Estimates only: a machine-learned model predicted what each named method would give, and no value below is a calculation or measurement. Some random noise has been added.

For the Al self-interstitial neighboring W on the Al site (Al_i–W_Al) in rhombohedral lanthanum aluminate, the binding energy (positive if they attract) (between neutral defects) expected from ML-estimated HSE06 hybrid DFT is -0.2 eV.
Modelling interstitial Li sitting between the Ti2Cu3 film and the Si(110) surface (remark: an idealized interface) with ML-estimated r2SCAN meta-GGA, one finds that the interface segregation energy (referenced to the dopant inside the semiconductor, negative if the best interface site attracts it) is about -0.5 eV.
ML-estimated r2SCAN meta-GGA bulk-to-interface segregation energy for Mg substituting for Ge where Pt meets Ge(110) (remark: an idealized interface): about -2.4 eV.
Evaluating the pairing energy (> 0 is attractive) for neutral pair from neutral constituents for Fe on B's site next to Sb on N's site in h-BN (P63/mmc) with ML-estimated HSE06 hybrid DFT gives 3.28 eV.
For the Pt_i defect added to a vacancy decorated with four Mg on adjacent substitutional sites in diamond cubic Si (Fd-3m, cubic) (remark: all defects neutral), we find the ML-estimated HSE06 hybrid DFT incremental interstitial binding energy to be about 2.75 eV.
Q: What is the ML-estimated HSE06 hybrid DFT binding energy Eb (neutral pair from neutral constituents, energy cost of separating the pair) for Al on Ga's site next to interstitial O in InGaZnO4 (P2/m, an ordered alloy)? A: 0.4 eV.
